About these data: all values are estimated by a machine-learned model of the named method and are neither calculated nor measured. Some random noise has been added.

Surrogate HSE06 | HfO2 (P21/c) containing the V_O defect and the Bi-on-Hf substitution as nearest neighbours | pair stabilization energy (energy saved by combining two neutral defects into a neutral complex) | 1.84 eV
Density functional theory with surrogate HSE06 puts the pair binding energy (neutral charge states, negative if unbound) for a complex of a single F interstitial and Cl on the O sublattice at nearest-neighbour separation in rutile TiO2 at about 2.2 eV.
If surrogate HSE06 is used for the first-neighbour pair formed by a single Ru interstitial and the B-on-Si substitution in Si2N2O, the resulting defect binding energy (pair and separate parts all uncharged, positive means bound) is about 5.1 eV.
Next is a pair of adjacent defects in monolayer MoSe2 comprising one Fe atom adsorbed on the sheet and the C-on-Se substitution, where surrogate HSE06 puts the pair binding strength (energy by which the neutral pair lies below its separate neutral constituents) at 1.8 eV.
According to surrogate HSE06, the binding energy (energy released when two neutral defects form a neutral pair) for interstitial Na paired with Re occupying one Ga site at nearest-neighbour distance in zinc-blende GaAs equals 0.4 eV.
The entry for the 1NN complex of Y substituting for Ga with the Nb interstitial in zinc-blende GaAs records the surrogate HSE06 pair stabilization energy (energy saved by combining two neutral defects into a neutral complex) as about 0.4 eV.
At the surrogate HSE06 level, the defect-pair binding energy (all species neutral, positive for attraction) for the Co interstitial paired with an extra Pd atom between lattice sites at nearest-neighbour distance in zinc-blende AlAs is 1.3 eV.
Applied to a complex of a single Ta interstitial and substitutional Si on the La site at nearest-neighbour separation in hexagonal La2O3, surrogate HSE06 gives the binding energy (drop in energy from two distant neutral defects to one neutral pair) as about 2.18 eV.
Surrogate HSE06 | bulk 2H-WSe2 with a single F atom replacing Se sitting right next to interstitial N | pairing energy (isolated neutral defects minus neutral pair, positive if bound) | 2.53 eV
